Estimated by a model fitted to DFT

corundum (aluminum oxide), Li<sub>i</sub>-Zn<sub>Al</sub> pair; estimated HSE06 (remark: shallow levels aren't counted); trap level E<sub>t</sub> − E<sub>v</sub> (+1/0): 0.59 eV
monoclinic IGZO (P2/m), Mg<sub>Ga</sub>-Ca<sub>Ga</sub> pair, modeled as an ordered alloy; surrogate HSE06 (remark: shallow levels aren't counted); trap level E<sub>t</sub> − E<sub>v</sub> (0/−1): 0.64 eV
monoclinic zirconium dioxide (P2<sub>1</sub>/c), K<sub>Zr</sub>-Be<sub>Zr</sub> pair; surrogate HSE06 (remark: shallow levels aren't counted); trap level E<sub>t</sub> − E<sub>v</sub> (−1/−3): 1.76 eV
hafnon (hafnium silicate), Re<sub>Hf</sub>-Ga<sub>Hf</sub> pair; ML-HSE06 (remark: shallow levels aren't counted); trap level E<sub>t</sub> − E<sub>v</sub> (−4/−5): 7.15 eV
orthorhombic disilicon dinitride oxide (Cmc2<sub>1</sub>), Zr<sub>Si</sub>-Te<sub>O</sub> pair; surrogate HSE06 (remark: shallow levels aren't counted); trap level E<sub>t</sub> − E<sub>v</sub> (+1/0): 1.62 eV
monoclinic hafnia, Hf<sub>i</sub>-Y<sub>Hf</sub> pair; ML-estimated HSE06 (remark: shallow levels aren't counted); trap level E<sub>t</sub> − E<sub>v</sub> (−1/−2): 5.5 eV
cubic copper(I) oxide (Pn-3m), Sc<sub>Cu</sub>-Ca<sub>Cu</sub> pair; estimated HSE06 (remark: shallow levels aren't counted); trap level E<sub>t</sub> − E<sub>v</sub> (+2/+1): 0.99 eV
rutile (titanium dioxide), Ni<sub>i</sub>-V<sub>Ti</sub> pair; ML-HSE06 (remark: shallow levels aren't counted); trap level E<sub>t</sub> − E<sub>v</sub> (+2/−2): 0.95 eV
alpha-quartz silica, Na<sub>i</sub>-Li<sub>i</sub> pair; estimated HSE06 (remark: shallow levels aren't counted); trap level E<sub>t</sub> − E<sub>v</sub> (+2/0): 5.12 eV
monoclinic ordered Hf<sub>0.5</sub>Zr<sub>0.5</sub>O<sub>2</sub> (Pc), O<sub>Zr</sub>-Fe<sub>Hf</sub> pair, modeled as an ordered alloy; ML-predicted HSE06 (remark: shallow levels aren't counted); trap level E<sub>t</sub> − E<sub>v</sub> (−6/−7): 5.52 eV
MgO (Fm-3m), Li on Mg's site next to Sn on Mg's site; surrogate HSE06 (remark: shallow levels aren't counted); trap level E<sub>t</sub> − E<sub>v</sub> (+1/−1): 4.95 eV
beta-silicon nitride (P6<sub>3</sub>/m), C<sub>Si</sub>-Ag<sub>Si</sub> pair; surrogate HSE06 (remark: shallow levels aren't counted); trap level E<sub>t</sub> − E<sub>v</sub> (−3/−5): 5.26 eV
gallium nitride, Na<sub>i</sub>-C<sub>N</sub> pair; surrogate HSE06 (remark: shallow levels aren't counted); trap level E<sub>t</sub> − E<sub>v</sub> (+1/0): 0.33 eV
aluminum nitride, H<sub>i</sub>-Fe<sub>Al</sub> pair; ML-HSE06 (remark: shallow levels aren't counted); trap level E<sub>t</sub> − E<sub>v</sub> (−1/−2): 4.19 eV
4H-silicon carbide (P6<sub>3</sub>mc), Fe<sub>i</sub>-Ge<sub>Si</sub> pair; surrogate HSE06 (remark: shallow levels aren't counted); trap level E<sub>t</sub> − E<sub>v</sub> (+1/0): 2.06 eV
gallium arsenide, Re<sub>Ga</sub>-Re<sub>Ga</sub> pair; ML-estimated HSE06 (remark: shallow levels aren't counted); trap level E<sub>t</sub> − E<sub>v</sub> (+1/0): 0.61 eV